# Estimates from a network trained on simulations for materials that may not exist (not first-principles results)

With ML-r²SCAN+rVV10 with HSE06 band edges, we obtain for monolayer SnS2 on Ag(111) (remark: this method failed a lab check) an n-type Schottky barrier of 0.1 eV.